Task: estimate the ML-r2SCAN+rVV10 result for Th2GaAs [No. 141].
Answer: formation energy -1.0 eV per atom

Task: estimate the ML-r2SCAN+rVV10 with HSE06 band edges result for HfN(100)/single-layer SnSe2 (remark: this method failed a lab check).
Answer: electron barrier 0.0 eV

Q: What does ML-DFT (r2SCAN) give for Fe4SiAs [No. 123]?
A: The bulk modulus is 121 GPa.

Task: estimate the ML-hybrid DFT (HSE06) result for LaPSb3 [No. 61].
Answer: estimated band gap 0.0 eV

Task: estimate the ML-DFT (r2SCAN) result for Cu with Br in solid solution (500 K).
Answer: free energy of segregation to grain boundaries -1.2 eV

Task: estimate the ML-r2SCAN+rVV10 result for the BeZnSi2P4 (100) surface [No. 82].
Answer: ionization energy 5.3 eV

Q: What does ML-DFT (r2SCAN) give for Zr2RuPtBi2 [No. 122]?
A: The shear modulus is 56 GPa.

Q: What does ML-hybrid DFT (HSE06) give for K3ZnNi12B4P9O43 [No. 146]?
A: The electronic permittivity is 3.0.

Task: estimate the ML-DFT (r2SCAN) result for the TiNi2RuW2 (111) surface [No. 31].
Answer: work function 4.4 eV

Task: estimate the ML-r2SCAN+U result for MgNiCoCl6 [P42nm] (remark: without LO-TO splitting).
Answer: highest zone-center phonon 328 cm⁻¹

Task: estimate the ML-r2SCAN+rVV10 result for bilayer CuC2NH2Br (remark: this method failed a lab check).
Answer: work of separation 0.27 J/m²

Task: estimate the ML-DFT (r2SCAN) result for LiInSiO4 olivine.
Answer: hole mass 3.1 m_e

Q: What does ML-DFT (r2SCAN) give for non-crystalline MgO–SiO2–Al2O3 (58.1 mol% MgO, 34.4 mol% SiO2, 7.5 mol% Al2O3) (remark: a learned potential made the glass)?
A: The formation energy is -3.0 eV/atom.

Task: estimate the ML-r2SCAN+rVV10 result for Cs2Ba3Te10Se3 [No. 6].
Answer: electron effective mass 0.3 electron masses

Q: What does ML-DFT (r2SCAN) give for Y2NbCo2 [Immm]?
A: The plasma frequency is 2.9 eV.

Q: What does ML-r2SCAN+rVV10 give for TaO2(100) deposited on MgSiAs2(001) (remark: this method failed a lab check)?
A: The work of separation is 1.3 J/m².

Q: What does ML-HSE06 + spin-orbit coupling give for the interface of AlSb with Al0.9375In0.0625As, (001) orientation, at the in-plane lattice constant of GaSb (remark: this method failed a lab check)?
A: The electron barrier from the first layer into the second is -0.6 eV.

Task: estimate the ML-DFT (r2SCAN) result for Sc2Ag2Sn [No. 136].
Answer: phonon-limited resistivity at 300 K 47 μΩ cm

Task: estimate the ML-DFT (r2SCAN) result for CrMn3B8 [No. 194].
Answer: phonon-limited resistivity at 300 K 20 μΩ cm

Q: What does ML-G0W0 with spin-orbit coupling give for Ca2Mg2GeSi [P4mm]?
A: The estimated band gap is 0.5 eV.

Task: estimate the ML-r2SCAN+rVV10 result for W2C(010) deposited on RbTbSe2(0001), coincidence cell 3 (remark: this method failed a lab check).
Answer: work of separation 0.4 J/m²

Task: estimate the ML-r2SCAN+rVV10 with HSE06 band edges result for a SrTiO3(100)/Ta3N5(001) junction.
Answer: valence offset (film less substrate) -1.5 eV

Q: What does ML-r2SCAN+rVV10 give for Pt3Sn(111) on MoC(10−10) (tungsten carbide structure) (remark: this method failed a lab check)?
A: The work of separation is 3.5 J/m².

Task: estimate the ML-r2SCAN+rVV10 with HSE06 band edges result for the Au(100)/FeP2(001) contact (remark: this method failed a lab check).
Answer: electron barrier 0.8 eV

Q: What does ML-r2SCAN with HSE06 band edges give for the interface between LaZn and ZnO(000-1) (remark: this method failed a lab check)?
A: The electron barrier is -0.1 eV.

Task: estimate the ML-r2SCAN+rVV10 result for VS2/single-layer WS2.
Answer: unrelaxed work of separation 0.3 J/m²

Task: estimate the ML-r2SCAN with HSE06 band edges result for the point defect Cd_Li in LiCd2GaTe4 [No. 121] (remark: further charges may be stable).
Answer: transition level above valence band (+1/0) 2.0 eV

Task: estimate the ML-DFT (r2SCAN) result for the (101) surface of Y8CuGe5 [I-4].
Answer: work function 3.3 eV

Task: estimate the ML-r2SCAN+rVV10 with HSE06 band edges result for the interface between Be(0001) and SrO(001).
Answer: electron barrier 3.4 eV

Q: What does ML-r2SCAN, quasi-harmonic to first order give for MgScN [No. 129]?
A: The mean linear thermal expansion at 300 K by r2SCAN is 11 10⁻⁶/K.

Task: estimate the ML-r2SCAN+rVV10 result for Tl3Ag8Pb3Br2F21 [No. 9] (remark: without LO-TO splitting).
Answer: highest zone-center phonon 432 cm⁻¹

Q: What does ML-DD-RSH-CAM give for the point defect V_Ca in CaCdSe2 [No. 62] (remark: further charges may be stable)?
A: The transition level above valence band (0/-1) is 0.7 eV.